# ML estimates for materials that may not exist

In2PaI6 (P21/c) / ML-r2SCAN+rVV10 / isochoric specific heat at 298 K 0.181 J/(g K)